Read every value below as a machine-learned estimate of what the stated method would give, not as a calculation or measurement. Some random noise has been added.

For reference, the surrogate HSE06 neutral-pair binding energy for a single Mn interstitial adjacent to vanadium at an interstitial site in germanium is 2.1 eV.
The surrogate r2SCAN functional places the solute segregation energy (energy with the dopant at its preferred interface site less that with it in the semiconductor) for P on the Si sublattice at the boundary between Si(001) and a film of Co (remark: an idealized interface) at about -0.8 eV.
Surrogate HSE06 predicts the pairwise binding energy for interstitial Na directly beside one Sn atom in place of a host Si atom in SiGe, ordered as zinc blende (the real alloy is random) (remark: all defects neutral) to be 0.41 eV.
For the Sn(100)/AlF3(01-12) (rhombohedral trifluoride structure) boundary decorated with H at an areal density of 11.4 nm^-2 (remark: this method failed a lab check: a work of adhesion's change between two substrates), the relaxed separation energy per unit area at the surrogate r2SCAN+rVV10 level of theory is 0.4 J/m².
The surrogate HSE06 data give the neutral complex binding energy for the nearest-neighbour pair of a substitutional Sb atom and interstitial Zr in germanium as 0.5 eV.
The surrogate HSE06 functional places the trap binding energy (last interstitial only, all species neutral, positive if trapped) for the defect in Ge (Fd-3m) made by adding the Pd interstitial to a vacancy decorated with four As on adjacent substitutional sites at 2.06 eV.
In surrogate r2SCAN, the best-site segregation energy associated with the CoSi2 (fluorite type)/SiGe(110) interface with the Al-on-Si substitution (remark: an idealized interface) is -0.96 eV.
Property: pair dissociation energy (energy needed to split the neutral pair into isolated neutral defects); system: Se substituting for Ge in the first coordination shell of a single Zn interstitial in SiGe, ordered as zinc blende (the real alloy is random); surrogate HSE06 value: 1.21 eV.
The surrogate r2SCAN+rVV10 prediction for the relaxed film-substrate work of separation of TiSi2(001) (C54 structure) coated with Na(110), with C impurities at 8.2e14 cm⁻² at the boundary (remark: this method has passed no lab check, and failed one on pairs that react) is 1.32 J/m².
For the first-neighbour pair formed by As on the Si sublattice and an interstitial Sc atom in silicon, the binding energy (neutral pair relative to its separate neutral parts, positive if bound) expected from surrogate HSE06 is 0.49 eV.
The surrogate HSE06 data give the incremental binding energy (separate cluster and interstitial minus the combined complex, all neutral) for a single Ni interstitial added to the vacancy-dopant cluster Sb4V in silicon as about 1.44 eV.
Note on a layer of Cu(001) on a substrate of aluminium diboride-type ScB2(10-11) with a sheet density of 6.0e14 Si atoms per cm² sandwiched between them (remark: not checked against measurements): relaxed interfacial work of separation with surrogate r2SCAN is 2.6 J/m2.
